Predictions of a model fitted to DFT for known or invented materials:

[ML-r2SCAN+rVV10] Al–Ta–P–O glass (22 at.% Al, 9.4 at.% Ta, 3.5 at.% P and 65.2 at.% O) (remark: a learned potential made the glass): formation energy = -3.06 eV/atom
[ML-r2SCAN+rVV10] Sn–Ge–Si–O glass (17.7 at.% Sn, 8.3 at.% Ge, 7.3 at.% Si and 66.7 at.% O) (remark: a learned potential made the glass): formation energy = -1.94 eV/atom